Predictions of a model fitted to DFT (not simulated directly):

| compound | symmetry | theory | remark | maximum zone-center phonon frequency (no LO-TO splitting) [cm⁻¹] |
|---|---|---|---|---|
| Ca2MnSe3 | #63 | ML-r2SCAN+rVV10 | without LO-TO splitting | 264 |
| Ni2O5Zr | #23 | ML-r²SCAN | without LO-TO splitting | 733 |
| K2PtRh2O6 | C2/m | ML-HSE06 | without LO-TO splitting | 590 |
| Ag2TeS | Cmc21 | ML-r2SCAN+rVV10 | without LO-TO splitting | 290 |
| CaH6Mg | #148 | ML-r2SCAN+U | without LO-TO splitting | 1897 |
| Ga3Li4O16Zr3 | #2 | ML-r²SCAN | without LO-TO splitting | 1145 |
| F6FeNaNi | #163 | ML-r2SCAN+U | without LO-TO splitting | 537 |
| C6H6Co2O6 | C2/m | ML-r2SCAN+rVV10 | without LO-TO splitting | 3371 |
| GaNiSm3Te7 | #1 | ML-r²SCAN | without LO-TO splitting | 213 |
| SrSb2O3(PtO3) | R3 | ML-r²SCAN | without LO-TO splitting | 699 |
| Sn4H14F2As2O10P2U2 | P-1 | ML-r2SCAN+rVV10 | without LO-TO splitting | 3325 |
| CdNa2O4Sn | #121 | ML-r²SCAN | without LO-TO splitting | 628 |
| GaO(OH) (gallium oxyhydroxide) | #31 | ML-r²SCAN | without LO-TO splitting | 2877 |
| CuO6Os2 | #136 | ML-r2SCAN+U | without LO-TO splitting | 771 |
| NaPaPtS3 | #63 | ML-HSEsol | without LO-TO splitting | 364 |
| Ba5Cu2SeO10 | Pc | ML-r²SCAN | without LO-TO splitting | 673 |
| Al2O6ScY | #146 | ML-r²SCAN | without LO-TO splitting | 718 |
| Cs3H2I | #164 | ML-r2SCAN+rVV10 | without LO-TO splitting | 691 |
| SeS2 (selenium disulfide) | #1 | ML-r2SCAN+rVV10 | without LO-TO splitting | 470 |
| Cs2S2 (dicesium disulfide) | #189 | ML-r2SCAN+rVV10 | without LO-TO splitting | 492 |
| B12BeN2 | #166 | ML-r²SCAN | without LO-TO splitting | 1247 |
| CaCoOTe | #186 | ML-r2SCAN+rVV10 | without LO-TO splitting | 580 |
| O5SSn | #2 | ML-r2SCAN+rVV10 | without LO-TO splitting | 1213 |
| B3N3Sb2Te3 | #150 | ML-r2SCAN+rVV10 | without LO-TO splitting | 1294 |
| Fe3Ir3NiSc6Si3 | #25 | ML-r²SCAN | without LO-TO splitting | 377 |
| CsNiPd3Se6Tl | #164 | ML-r²SCAN | without LO-TO splitting | 254 |
| Ge3O12SiSn2 | #35 | ML-r²SCAN | without LO-TO splitting | 871 |
| CdCu4HgS6 | #156 | ML-r2SCAN+rVV10 | without LO-TO splitting | 350 |
| Na2Nb6O31Pa3Si3Tl3 | #15 | ML-r²SCAN | without LO-TO splitting | 1040 |
| LaAlN2 | P3121 | ML-r²SCAN | without LO-TO splitting | 818 |
| O4PbSn3 | #2 | ML-r2SCANh | without LO-TO splitting | 588 |
| ScTaO4 (scandium tantalate) | #1 | ML-r²SCAN | without LO-TO splitting | 847 |